Rough figures, taken from calculations and perturbed at random

α-quartz silicon dioxide, pair made of an aluminum-on-silicon substitution and a nitrogen-on-oxygen substitution
functional: approximate hybrid DFT (HSE06)
transition level above valence band (0/-1): 2.78 eV

monoclinic hafnia [#14], pair made of a tungsten-on-hafnium substitution and an oxygen monovacancy
functional: approximate hybrid DFT (HSE06)
transition level above valence band (-1/-2): 4.4 eV

corundum (aluminum oxide), pair made of a silicon-on-aluminum substitution and a titanium-on-aluminum substitution
functional: approximate hybrid DFT (HSE06)
transition level above valence band (+1/0): 5.98 eV

4H-silicon carbide, pair made of a boron-on-carbon substitution and a carbon monovacancy
functional: approximate hybrid DFT (HSE06)
remark: at or just beyond a band edge in HSE06
transition level above valence band (-1/-2): 3.2 eV

beta-Ga2O3 [C2/m], C on O's site next to In on Ga's site
functional: approximate hybrid DFT (HSE06)
remark: C_O–In_Ga(+4) may not be converged
transition level above valence band (+4/+3): 2.2 eV